Surrogate-model predictions for materials that may not exist

Task: estimate the ML-r2SCAN meta-GGA result for GaYRaBaP4N10 (space group P2_12_12_1, no. 19).
Answer: average electron effective mass 1.01 m_e

Q: What does ML-r2SCAN meta-GGA give for AgAlGeS4 (space group P1)?
A: The average electron effective mass is 0.73 m_e.

Q: What does ML-r2SCAN+U give for LiNiBO3 (space group Ima2)?
A: The average electron effective mass is 10.1 m_e.

Q: What does ML-r2SCAN+rVV10 give for Tl2YRb3S6 (space group C2/m, no. 12)?
A: The average electron effective mass is 0.45 m_e.

Task: estimate the ML-r2SCAN meta-GGA result for CaSmAlO4 (space group I4mm).
Answer: average electron effective mass 0.60 m_e

Task: estimate the ML-r2SCAN+U result for TcPuF7 (space group P2_1, no. 4).
Answer: average electron effective mass 11.7 m_e

Task: estimate the ML-r2SCAN+rVV10 result for TcCaF6 (space group C2/m, no. 12).
Answer: average electron effective mass 9.3 m_e

Task: estimate the ML-r2SCAN meta-GGA result for Ca3Hf2Hg3S4F12 (space group P-3m1).
Answer: average electron effective mass 0.63 m_e

Q: What does ML-r2SCAN meta-GGA give for Al2YCa2NaS7 (space group P2/m, no. 10)?
A: The average electron effective mass is 0.60 m_e.

Q: What does ML-r2SCAN+rVV10 give for Rb3KCe2Te6 (space group C2/m)?
A: The average electron effective mass is 42 m_e.

Q: What does ML-r2SCAN+rVV10 give for O6H5N3 (space group P2_1/m, no. 11)?
A: The average electron effective mass is 8.5 m_e.

Q: What does ML-r2SCAN meta-GGA give for Ru2Pd4NiBa3O16 (space group P1, no. 1)?
A: The average electron effective mass is 7.3 m_e.

Task: estimate the ML-r2SCAN meta-GGA result for La2SrH8 (space group Pbca, no. 61).
Answer: average electron effective mass 1.63 m_e

Task: estimate the ML-r2SCAN+rVV10 result for Cs3Ba3Ge5Bi3Se11 (space group P2/m, no. 10).
Answer: average electron effective mass 0.34 m_e

Q: What does ML-r2SCAN+U give for UNaCl6 (space group C2, no. 5)?
A: The average electron effective mass is 16.5 m_e.

Q: What does ML-r2SCAN+rVV10 give for NpPO4F2 (space group Pmmn, no. 59)?
A: The average electron effective mass is 11.5 m_e.

Task: estimate the ML-r2SCAN meta-GGA result for CsCuF3 (space group I4/mcm).
Answer: average electron effective mass 4.8 m_e

Q: What does ML-r2SCAN, without spin-orbit coupling, over all directions give for TiSb2O5 (space group C2/c, no. 15)?
A: The average electron effective mass is 2.01 m_e.

Q: What does ML-r2SCAN meta-GGA give for Zn2Ac2K2S3O3 (space group C2/m, no. 12)?
A: The average electron effective mass is 0.38 m_e.

Q: What does ML-r2SCAN+U+rVV10 give for Tl8Mn8Cs7FrBr48 (space group P2_1, no. 4)?
A: The average electron effective mass is 2.06 m_e.

Q: What does ML-r2SCAN meta-GGA give for KAgS2O7 (space group P-1)?
A: The average electron effective mass is 0.63 m_e.

Q: What does ML-r2SCAN meta-GGA give for Ag2SrTe2 (space group P-3m1, no. 164)?
A: The average electron effective mass is 0.147 m_e.

Task: estimate the ML-r2SCAN+rVV10 result for CdTeI (space group C2/m, no. 12).
Answer: average electron effective mass 0.38 m_e

Q: What does ML-r2SCAN+U give for Co4Cu3ErO12 (space group Im-3, no. 204)?
A: The average electron effective mass is 2.47 m_e.